Properties predicted by machine learning for materials that may not exist:

ML-r²SCAN run on GdGaC₂O₇ [P2₁/c, No. 14] finished: electron effective mass = 13 m_e
ML-r²SCAN run on La7Cr3In3Ru [P6mm] finished: ΔE_f = -0.3 eV atom⁻¹
ML-r²SCAN+rVV10 run on amorphous C₉₆H₄ (2.300 g/cm3) (remark: a learned potential made the glass) finished: formation energy per atom = 0.6 eV atom⁻¹
ML-r²SCAN with HSE06's shift run on amorphous Sb₇₀Se₃₀ (remark: a learned potential made the glass; this method failed a lab check) finished: predicted Tauc gap energy E_T = 0.4 eV
ML-r²SCAN run on Y4NiCu3 [Pmm2], (010) surface finished: WF = 3.0 eV
ML-r²SCAN run on ordered Sc₀.₅Al₀.₅N [R3̄m, No. 166], 300 K finished: phonon thermal conductivity of the isotopically pure crystal = 27 W m-1 K-1
ML-r²SCAN run on Co₅Al₄Ge [R3̄m, No. 166] finished: intrinsic resistivity at 300 K = 7 uOhm cm
ML-r²SCAN run on Ba₂CdB₆O₁₂ [R3̄, No. 148], neutral B vacancy, μ_B at the B-rich limit finished: formation energy = 9.1 eV
ML-HSE06 + SOC run on Al0.75Ga0.25N/In0.0625Ga0.9375N on AlN(10−10) (remark: this method failed a lab check) finished: conduction band offset of In₀.₀₆₂₅Ga₀.₉₃₇₅N with respect to Al₀.₇₅Ga₀.₂₅N = -1.0 eV
ML-r²SCAN run on stack with a mixed oxide of boron (50%) and strontium (50%) between amorphous SiO₂ and amorphous HfO₂ (remark: a learned potential made the glass; this method failed a lab check; the HfO2 is largely crystalline) finished: threshold-voltage change (ΔV_TH) = -0.78 V
ML-HSE06 + SOC run on CdSTe (87.5% Te)/CdMgTe (62.5% Cd) on CdTe(001) (remark: this method failed a lab check) finished: conduction band offset of Cd₀.₆₂₅Mg₀.₃₇₅Te with respect to CdS₀.₁₂₅Te₀.₈₇₅ = 0.5 eV
ML-r²SCAN with HSE06 band edges run on Ba2MgSi2O7 [P-421m], O vacancy (remark: further charges may be stable) finished: trap level E_t − E_v (0/+) = 2.9 eV
ML-r²SCAN+rVV10 run on amorphous Mo₄₆Sn₁₀S₄₄ (remark: a learned potential made the glass) finished: formation energy per atom = -0.4 eV atom⁻¹
ML-r²SCAN with HSE06 band edges run on Y₄N₂Te₂Se [C2/m, No. 12], N-site Rh (remark: further charges may be stable) finished: trap level E_t − E_v (0/+) = 0.6 eV
ML-HSE run on amorphous Si0.57Y0.27Ti0.16O0.97N0.6 (remark: a learned potential made the glass) finished: predicted E_g including tail states = 3.3 eV
ML-r²SCAN+rVV10 run on Li₆Ir₂O₇ [C2/m, No. 12] (remark: without LO-TO splitting) finished: highest optical phonon frequency at Γ = 700 cm-1
ML-r²SCAN with HSE06 band edges run on Ti₃Sb/AlGaN₂(0001) contact (remark: this method failed a lab check) finished: Schottky barrier to the conduction band = 0.9 eV
ML-r²SCAN, quasi-harmonic to first order run on Mg₆MnO₇ [R3̄, No. 148] finished: mean linear thermal expansion coefficient at room temperature from r2SCAN = 11 ×10⁻⁶ K⁻¹
ML-HSE run on Ra₂MnNpO₆ [Fm3̄m, No. 225] finished: electronic dielectric constant = 4.7
ML-r²SCAN run on HfN/InAs(110) contact finished: interface energy E_int = 1.3 J/m^2
ML-r²SCAN run on Ba2Ra2GeO6 [P21/c] finished: static dielectric constant = 22
ML-r²SCAN run on Sc₂B₄O₉ [Pc, No. 7] finished: predicted band-gap energy = 4.5 eV
ML-HSE run on SrTiTeO6 [P312], (0001) surface, from the bulk band edges finished: ionization energy = 5.9 eV
ML-r²SCAN run on Ni [Fm3̄m, No. 225], dilute Ta solute finished: enthalpy of dissolution of the solute from its elemental form = -1.0 eV